Estimated by a model fitted to DFT

When palladium on the carbon site paired with substitutional sulfur on the carbon sublattice in 4H-SiC is calculated with surrogate HSE06, the energy gain upon Pd_C(0) + S_C(+2) → Pd_C–S_C(+2) is 0.22 eV.